Rough figures, taken from calculations and perturbed at random

{"formula": "4H-SiC", "case": "Mg on Si's site next to interstitial O", "xc": "approximate HSE06", "binding energy for all-neutral constituents [eV]": 1.85}
{"formula": "α-Al2O3", "sg": "R-3c", "case": "Zr at a site normally held by Al directly beside a single Zr atom replacing Al", "xc": "approximate HSE06", "reaction energy gain for Zr_Al(+1) + Zr_Al(+1) → Zr_Al–Zr_Al(+2) [eV]": -0.63}
{"formula": "bixbyite In2O3", "case": "vacant O site", "xc": "approximate HSE06", "remark": "at or just beyond a band edge in HSE06", "+1/0 level relative to the VBM [eV]": 3.07}
{"formula": "HfO2", "sg": "Pca21", "case": "Ti_Hf-V_O complex", "xc": "approximate HSE06", "charge-neutral pair binding energy [eV]": 0.83}
{"formula": "wurtzite GaN", "case": "Be on Ga's site next to Be on Ga's site", "xc": "approximate HSE06", "E(-1/-2) − E_VBM [eV]": 1.31}
{"formula": "Hf0.5Zr0.5O2 in hafnia's polar orthorhombic form, with Hf and Zr in alternate (001) planes", "case": "one W atom in place of a host Hf atom paired with O at an interstitial site at nearest-neighbour distance", "xc": "approximate HSE06", "remark": "W_Hf–O_i(-5) may not be converged; some electrons of W_Hf–O_i(-5) may be the host's own; some electrons of W_Hf(-3) may be the host's own", "complex binding energy for total charge -5 [eV]": 0.31}
{"formula": "crystalline InGaZnO4, with Ga and Zn ordered in rows", "case": "substitutional Al on the Ga site next to the O_i defect", "xc": "approximate HSE06", "(0/-2) level measured from the valence band maximum [eV]": 2.62}
{"formula": "monoclinic ZrO2", "case": "carbon on the oxygen site paired with scandium in place of one zirconium atom", "xc": "approximate HSE06", "remark": "C_O–Sc_Zr(+3) has rearranged away from the named sites", "transition level above valence band (+5/+3) [eV]": 1.95}
{"formula": "zinc-blende InP", "case": "Sn_In-V_P pair", "xc": "approximate HSE06", "binding energy with pair and constituents neutral [eV]": 1.72}
{"formula": "SnO2", "case": "Pd_int(+2), rutile", "xc": "approximate r2SCAN", "kinetic barrier to long-range diffusion (along [0 0 1]) [eV]": 0.8}
{"formula": "MgO", "sg": "Fm-3m", "case": "Na on Mg's site next to Ti on Mg's site", "xc": "approximate HSE06", "binding energy with the Fermi level at mid-gap [eV]": 0.6}
{"formula": "bixbyite Sc2O3", "case": "Al_Sc-V_O complex", "xc": "approximate HSE06", "binding energy (positive if they attract) (Al_Sc(0) + v_O(+1) → Al_Sc–v_O(+1)) [eV]": 0.35}